Estimated by a model fitted to DFT

Formula, Theory, Remark, Result
film of YNiSb (110) [F-43m] on HfO₂ (100) [P4₂/nmc], ML-predicted r2SCAN+rVV10, -, work of separation (WoS) 1.55 J m-2
film of RuAs₂ (010) [Pnnm] on FeAs₂ (010) [Pnnm], ML-predicted r2SCAN+rVV10, -, work of separation (WoS) 3.39 J m-2
film of Ru (0001) [P6₃/mmc] on Ca (110) [Fm-3m], ML-predicted r2SCAN+rVV10, -, work of separation (WoS) 2.54 J m-2
Fd-3m HfW2(111) on P63mc AlN(0001)B, ML-predicted r2SCAN+rVV10, this method failed a lab check: work of separation, work of separation (WoS) 3.86 J m-2
film of Er (0001) [P6₃/mmc] on NaScO₂ (0001) [R-3m], ML-predicted r2SCAN+rVV10, this method failed a lab check: work of separation, work of separation (WoS) 0.96 J m-2
P6422 TaSi2(10-11) on P-3m1 HfTe2(0001), ML-predicted r2SCAN+rVV10, -, work of separation (WoS) 0.68 J m-2
film of Si₂CN₄ (100) [Aea2] on MgF₂ (100) [P4₂/mnm], ML-predicted r2SCAN+rVV10, -, work of separation (WoS) 1.41 J m-2
film of YCu₅ (10-10) [P6/mmm] on Lu (0001) [P6₃/mmc], ML-predicted r2SCAN+rVV10, -, work of separation (WoS) 3.23 J m-2
film of Ca (110) [Fm-3m] on Bi₂TeO₅ (100) [Aem2], ML-predicted r2SCAN+rVV10, this method failed a lab check: work of separation, work of separation (WoS) 1.06 J m-2
film of ZnSnP₂ (110) [I-42d] on InS (100) [Pnnm], ML-predicted r2SCAN+rVV10, -, work of separation (WoS) 0.57 J m-2
film of TaAs₂ (10-1) [C2/m] on CoPt (101) [P4/mmm], ML-predicted r2SCAN+rVV10, -, work of separation (WoS) 2.44 J m-2
film of YbSi₂ (11-21) [P6/mmm] on PtGe (001) [Pnma], ML-predicted r2SCAN+rVV10, -, work of separation (WoS) 2.09 J m-2
film of SrHg (100) [Pm-3m] on Cu₆Sn₅ (001) [C2/c], ML-predicted r2SCAN+rVV10, -, work of separation (WoS) 1.75 J m-2
film of Zn₂SnO₄ (011) [Imma] [spinel (111)] on YTaO₄ (010) [P2/c], ML-predicted r2SCAN+rVV10, -, work of separation (WoS) 1.55 J m-2
Zr-terminated orthorhombic perovskite-structured SrZrO₃ (010)/Re (0001) interface, ML-predicted r2SCAN+rVV10, this method failed a lab check: a work of adhesion's change between two substrates, interfacial cleavage energy 1.64 J m-2
film of SiTe₂ (01-11) [P-3m1] on LaOS (110) [Cmce], ML-predicted r2SCAN+rVV10, this method failed a lab check: work of separation, work of separation (WoS) 0.54 J m-2